| formula | symmetry | theory | size of the spin polarisation at Fermi level [%] |
|---|---|---|---|
| Ni<sub>2</sub>AlS | P4/nmm | ML-r2SCAN+rVV10 | 3 |